Estimates, from a fitted model

Columns: ML-estimated elastic constant C12 [GPa]; ML-estimated melting point [K]; ML-estimated average volume per atom [Å³]; ML-estimated Debye temperature [K]; ML-estimated thermal conductivity [W/(m K)]
AgBiF6Rb2 = 34 930 19.3 207 0.66
AsBiS4 = 13 836 24 196 1.11
In5Ir3O12 = 150 1818 11.9 370 6.5
Hg0.99O0.01 = 30 285 24 70.3 15.0
Ho4PdZn = 44 1183 25 200 1.40
AsS4Yb = 12 1104 23 232 2.02
Br10Co3Tl4 = 15 673 29 123 0.58
MnO4Tb2 = 110 2117 13.9 396 3.18
Mo3Sb6.7Se0.3 = 75 1471 22 289 4.20
ZnN1.5Br0.5O6 (space group Pa-3) = 22 629 13.4 287 1.63
Sr2PrSbO6 = 100 2327 14.7 432 2.08
Al3Eu = 23 1407 21 345 15.6
Pt0.9Co0.1Se = 73 1260 19.4 214 4.62
ClSbEr = 36 1299 26 208 12.3